Estimates from a network trained on simulations

We ran ML-DFT-r2SCAN on Hf6MnNb2In2W2 [P1] and found that its compression modulus is 133 GPa.
When single-layer PtTe₂ contacted by TaC(100) is calculated with ML-r2SCAN+rVV10, the unrelaxed W_sep is 1.0 J/m2.
When V(O)[0] in cubic protactinium iridium oxide Pa₃Ir₃O₁₁ [Pn3̄, #201] (O-rich) is calculated with ML-DFT-r2SCAN, the E_f is 3.9 eV.
We ran ML-r2SCAN+rVV10 with HSE06 band edges on Mg(Cu) in orthorhombic barium yttrium copper selenide BaYCuSe₃ [Cmcm, #63] (remark: further charges may be stable) and found that its (0/+1) thermodynamic transition level above the valence band edge is 1.7 eV.
We ran ML-DFT-r2SCAN on the (111) surface of ThRe3O3 [Cmme] and found that its specific surface energy is 1.7 J/m2.
We ran ML-r2SCAN+rVV10 with HSE06 band edges on monolayer MoSSe (Se side down) on HfSiS (remark: this method failed a lab check) and found that its Schottky barrier to the conduction band is 1.2 eV.
When rhombohedral samarium zirconium antimonide SmZrSb₂ [R3̄m, #166] is calculated with ML-r2SCAN+rVV10 (remark: 4f levels left out), the estimated electronic band gap is 0.0 eV.
We ran ML-DFT-r2SCAN on cubic strontium magnesium indium oxide Sr₃Mg₅In₂O₁₁ [F4̄3m, #216] and found that its optical permittivity ε_opt is 3.4.